Machine-learning estimates, not calculations

## trigonal Ti3O(10-10)/hexagonal Ti3Se4(10-10) stack
estimated r²SCAN+rVV10 results
W_sep: 2.1 J m-2

## cubic zirconia(110)/monoclinic copper germanium sulfide (010) stack
estimated r²SCAN+rVV10 results
W_sep: 1.5 J m-2

## film of rhodium(111) on platinum silicide (210)
estimated r²SCAN+rVV10 results
remark: this method has passed no lab check, and failed one on pairs that react
W_sep: 3.5 J m-2

## Cd(0001) on TiO2(001) (brookite structure)
estimated r²SCAN+rVV10 results
remark: this method failed a lab check: a work of adhesion's change between two substrates
W_sep: 0.5 J m-2

## body-centered tetragonal protactinium(110)/orthorhombic germanium monosulfide (100) stack
estimated r²SCAN+rVV10 results
remark: this method failed a lab check: work of separation
W_sep: 2.3 J m-2

## face-centered cubic platinum(111)/monoclinic V2Se9(110) stack
estimated r²SCAN+rVV10 results
remark: this method failed a lab check: work of separation
W_sep: 1.5 J m-2

## rhombohedral RbTmS2(10-14)/trigonal barium antimonate (11-20) stack
estimated r²SCAN+rVV10 results
W_sep: 0.9 J m-2

## L12 trinickel silicide (100)/hexagonal Pd2Ge(10-10) stack
estimated r²SCAN+rVV10 results
W_sep: 4.1 J m-2

## tetragonal Pd4Se(100)/cubic LuRh2(110) stack
estimated r²SCAN+rVV10 results
W_sep: 4 J m-2

## body-centered cubic potassium(110)/tetragonal Ba2ZrO4(001) stack
estimated r²SCAN+rVV10 results
remark: this method failed a lab check: work of separation
W_sep: 0.3 J m-2

## Pm-3m Po(100) on Cmce Ga(111)
estimated r²SCAN+rVV10 results
W_sep: 1 J m-2

## Pm-3m Ti3AlC(100) on P4/mbm Mo3B2(201)
estimated r²SCAN+rVV10 results
W_sep: 4.2 J m-2